Neither calculated nor measured, every value below is a machine-learned model's estimate of what the named method would find. Some random noise has been added.

The value we adopt for the ML-estimated r2SCAN best-site segregation energy of H at an interstitial site in the interfacial region of amorphous TaYO4/Si(001) (remark: an idealized interface; a learned potential made the glass) is -0.51 eV.
If you need the bulk-to-interface transfer energy (dopant energy at the best interface site minus that in the semiconductor) for an extra Zr atom between lattice sites sitting between the NbRh3 film and the Si(001) surface (remark: an idealized interface), ML-estimated r2SCAN gives -2.9 eV.
Q: What is the ML-estimated r2SCAN dopant segregation energy for the vanadium interstitial at the plane of contact between CuGa2 and Ge(110) (remark: an idealized interface)? A: -2.9 eV.
If ML-estimated HSE06 is used for the nearest-neighbour configuration of the Cu interstitial and the Zn_i defect in bulk 2H-WSe2, the resulting neutral binding energy (referenced to the two isolated neutral defects, positive if pairing is favoured) is 0.7 eV.
Modelling Au(111)/rock salt-type NbC(110) with 3/4 ML of C between film and substrate (remark: this method has passed no lab check, and failed one on pairs that react) with ML-estimated r2SCAN+rVV10, one finds that the relaxed film-substrate work of separation is 1.4 J/m2.
If ML-estimated r2SCAN is used for the EuSi2 (ThSi2 type)/Si(001) heterointerface hosting an interstitial S atom (remark: an idealized interface), the resulting best-site segregation energy (interface minus semiconductor interior) is -4.39 eV.
In ML-estimated r2SCAN+rVV10, the work of separation (relaxed separated slabs minus the joined interface, per unit area, with the impurity on its preferred side) associated with an overlayer of CuAu(101) on Co2Si-type Ni2Si(210) with B at a coverage of 0.44 ML at the buried interface (remark: this method has passed no lab check, and failed one on pairs that react) is about 2.8 J/m2.
Note that the ML-estimated HSE06 binding energy (drop in energy from two distant neutral defects to one neutral pair) for the Na-on-Hf substitution adjacent to Bi occupying one Hf site in monoclinic HfO2 is about 4.1 eV.
For a system consisting of Ga on the Si sublattice where Cr3Si meets Si(110) (remark: an idealized interface), the ML-estimated r2SCAN interfacial segregation energy (energy at the preferred interface site, taking the semiconductor interior as zero) is -0.77 eV.
The ML-estimated r2SCAN+rVV10 functional places the relaxed interfacial work of separation for the interface between Au(111) and Si-ended X1 oxyorthosilicate-type La2SiO5(010) containing Mn at an areal density of 10.5 nm^-2 (remark: this method failed a lab check: a work of adhesion's change between two substrates) at about 1.2 J/m2.
The incremental binding energy (separate cluster and interstitial minus the combined complex, all neutral) obtained with ML-estimated HSE06 for N at an interstitial site added to a vacancy decorated with two Sn on adjacent substitutional sites in Si (Fd-3m) is about 3.7 eV.
ML-estimated r2SCAN puts the impurity-modified work of separation for an overlayer of Mg(0001) on calcium hexaboride-type LaB6(111) with a sheet density of 7.6e14 S atoms per cm² at the buried interface (remark: not checked against measurements) at 0.2 J/m2.
The predicted film-substrate work of separation (including relaxation, with the impurity remaining on the surface where it is more stable) for an interface holding O at 0.50 monolayer coverage between Sn(100) and TiSi(001) (FeB structure) (remark: this method has passed no lab check, and failed one on pairs that react), using ML-estimated r2SCAN+rVV10, is 0.92 J/m2.
[ML-estimated HSE06] The complex binding energy (sum of the two neutral formation energies minus that of the neutral pair) for orthorhombic Si2N2O containing Mn occupying one N site and one Au atom in place of a host N atom as nearest neighbours is 0.8 eV.
The relaxed work of separation (impurity left on the energetically preferred surface) that ML-estimated r2SCAN+rVV10 assigns to orthorhombic perovskite-type NaTaO3(010) covered first with H at a dose of 1.1e15 cm^-2 and then with Cu(111) (remark: this method failed a lab check: a work of adhesion's change between two substrates) is 0.6 J/m².
For an interface holding H at 0.55 monolayer coverage between CuZn(110) and C40-type TaSi2(11-21) (remark: not checked against measurements), the interfacial work of separation expected from ML-estimated r2SCAN is 1.4 J/m2.
When a film of NiAl(110) on antifluorite-type Li2O(110) with B at 7.9 atoms per nm² at the interface (remark: this method failed a lab check: a work of adhesion's change between two substrates) is treated with ML-estimated r2SCAN+rVV10, the separation energy per unit area (after relaxation, impurity kept on the side that minimizes the energy) is about 2.5 J/m².
